Surrogate-model predictions

Within ML-r2SCAN+rVV10, SrTiO3 (100) on top of MnO2 (100) is found to have an interfacial work of separation of 1.22 J/m^2. NbRu (111) on top of Au (100) was studied in ML-r2SCAN+rVV10, where its interfacial work of separation equals 3.54 J/m^2. Within ML-r2SCAN+rVV10, Fd-3m ZnAl2O4(100) on F-43m InP(100) is found to have an interfacial work of separation of 2.28 J/m^2. Rb2O (111) on top of KErS2 (0001) was studied in ML-r2SCAN+rVV10, where its interfacial work of separation equals 0.59 J/m^2.